Neural-network predictions.

Compound, Symmetry, Case, Method, Remark, Result
amorphous K42Sb31Se27, -, -, ML-r2SCAN with HSE06's shift, a learned potential made the glass; this method failed a lab check, predicted Tauc-plot optical bandgap 1.5 eV
film of Ni(111) on MnP-structured PtSi(011), -, -, ML-r2SCAN+rVV10, this method failed a lab check, ideal work of separation (W_sep) 3.4 J/m2
Al₃Pt₄Rh(011̄8) surface, No. 166, -, ML-r2SCAN meta-GGA, -, WF 5.0 eV
HgₓCd₁₋ₓS (x = 0.0625)/InₓGa₁₋ₓAs (x = 0.125) heterojunction on InP(001), -, -, ML-HSE06+SOC, this method failed a lab check, band offset CBM(In₀.₁₂₅Ga₀.₈₇₅As) − CBM(Hg₀.₀₆₂₅Cd₀.₉₃₇₅S) 0.1 eV
GeH₂S₄Sr, No. 9, -, ML-HSE06 hybrid DFT, -, predicted energy gap 3.7 eV
amorphous Si65Ta19La16 oxide, -, -, ML-HSE06 hybrid DFT, a learned potential made the glass, predicted band gap Eg including band-tail states 5.4 eV
CuSbZr(210) surface, No. 62, -, ML-r2SCAN meta-GGA, -, surface energy 1.0 J/m2
BiCuPdS₃, No. 19, Pd-on-Bi antisite (PdBi), ML-r2SCAN with HSE06 band edges, further charges may be stable, (0/-1) defect level above the top of the valence band 0.7 eV